# ML estimates for materials that may not exist

When a PtBi<sub>2</sub>/diamond(001) Schottky contact is calculated with ML-r2SCAN with HSE06 band edges (remark: this method failed a lab check), the electron barrier is 4.31 eV.
We ran ML-r2SCAN on rhombohedral PdMgBa<sub>2</sub> in #160 and found that its plasma frequency is 2.33 eV.